Approximate values: calculated results with some random noise added.

Turning to the 2D heterostructure hafnium disulfide/tin selenide (remark: unreliable, as it has next to no gap; this method failed a lab check: barrier for holes), the approximate r²SCAN+rVV10 with HSE06 band edges VBM of SnSe relative to HfS2 amounts to 1.7 eV.
For Si on Hf's site next to Sr on Hf's site in HfO2 (Pca21) (remark: some electrons of Si_Hf–Sr_Hf(-4) may be the host's own), we find the approximate DFT-r2SCAN metastable trap level Et − Ev (3-/4-) to be 4.76 eV.
System: Pt(i) migration in rock salt MgO (Fm-3m, q=0); functional: approximate DFT-HSE06; barrier to long-range migration in three dimensions: about 0.8 eV.
[approximate r²SCAN with HSE06 band edges] The n-type Schottky barrier height for nickel disilicide/silicon(100), with segregated Sb (remark: this method failed its lab check) is about 0.20 eV.
The value we adopt for the approximate DFT-HSE06 Eb for neutral pair from neutral constituents (> 0 is attractive) of O on P's site next to a vacancy of P in zinc-blende InP (F-43m) (remark: the host may rearrange around O_P–v_P(0)) is about 1.45 eV.
The approximate HSE06 with spin–orbit coupling functional places the CBM of In0.875Al0.125As relative to In0.1875Ga0.8125Sb for the InxGa1−xSb (x = 0.1875)/InxAl1−xAs (x = 0.875) heterojunction, (001) orientation, at the in-plane lattice constant of GaSb at -0.5 eV.
For an Al vacancy (V(Al)) in rhombohedral perovskite LaAlO3, the approximate DFT-HSE06 trap level Et − Ev (0/3-) is 1.23 eV.
At the approximate r²SCAN+rVV10 level, the ideal work of separation (W_sep) for cubic zirconia(110) on InGaP2(100) [zincblende (110)] is about 0.96 J/m^2.
Within the approximate DFT-r2SCAN approximation, the E_rel (As site, GaAs interior, main interface site = 0) for As- or P-site S at the In0.5Ga0.5P-on-GaAs(001) interface (1.56×10¹⁴ per cm²) takes the value about 0.23 eV.
[approximate DFT-r2SCAN] The energy of the lowest-lying structure found with net charge +3 and pair distance 3.61 Å, referenced to the closest pair for the Ta-vacancy pair (Ta(Zr)–V(O)) in monoclinic ZrO2 (P2_1/c) is about -0.1 eV.
The VBM of ZnS0.5625Te0.4375 relative to Hg0.5625Zn0.4375Se that approximate HSE06 with spin–orbit coupling assigns to the ZnS1−xTex (x = 0.4375)/HgxZn1−xSe (x = 0.5625) heterojunction, (001) orientation, at the in-plane lattice constant of InP is 0.12 eV.
Checked the approximate DFT-r2SCAN upper bound on the migration barrier in the (1 0 0) plane for Ga(i) migration in θ-Al2O3 (C2/m, q=+3) and got 1.54 eV.
Within the approximate DFT-HSE06 approximation, the Eb for EF = Ev + Eg/2 (> 0 is attractive) for the F-H pair (F(O)–H(i)) in baddeleyite-type HfO2 takes the value -0.37 eV.
What does approximate r²SCAN+rVV10 with HSE06 band edges give for the CBM of GeS relative to InSe of the 2D heterostructure germanium monosulfide/indium monoselenide? 0.79 eV.
In this work, the E_rel (Ge site, Si0.5Ge0.5 interior, main interface site = 0) for Se_Ge or Se_Si at the Si0.5Ge0.5/Ge(001) heterointerface (1.55×10¹⁴ per cm²) (remark: the alloy is an ordered stand-in) at the approximate DFT-r2SCAN level is -0.03 eV.
The predicted maximum saddle-point energy of jumps in which the solute moves for diffusion of the Zr(La)-V(La) complex in hexagonal La2O3 (P-3m1, q=-2), using approximate DFT-HSE06, is 1.6 eV.
